Calculated results with some random noise added

Within approximate HSE06, a single O atom replacing C and the N-on-C substitution side by side in 4H-SiC is found to have a ε(+3/+2) measured down from the conduction band edge of 1.51 eV.